# Values estimated by a neural network for materials that may not exist (not calculations)

Calculations on the (20-21) surface of LuTe in P63/mmc with an ML model of the study of adsorption in HSE06 (starting from r2SCAN's structures) yield a HSE06 ΔE_ads(H) of -0.98 eV.
Calculations on CaTe₃Ga₂(1 1 0) surface in P4/mmm with an ML model of the study of adsorption in HSE06 (starting from r2SCAN's structures) yield an E_ads of OH (HSE06) of -0.22 eV.